Formula, Space group, Theory, Electron Fröhlich parameter α_e
Ba4Al2GaAg2S9, "I-42m, No. 121", ML-r2SCAN meta-GGA, 2.10